Calculated results with some random noise added

## α-quartz SiO2, Ga at the Si position
approximate HSE06 results
transition level below conduction band (0/-1): 5.87 eV

## 2H-WSe2 (space group P63/mmc, no. 194), defect pair of a missing Se atom and interstitial H
approximate HSE06 results
transition level below conduction band (+1/0): 1.52 eV